Surrogate-model predictions

monoclinic HfO2, 1NN complex of one Sc atom in place of a host Hf atom with the Te_O substitutional defect; ML-estimated HSE06 (remark: shallow levels aren't counted); +1/-1 level, VBM-referenced 2.36 eV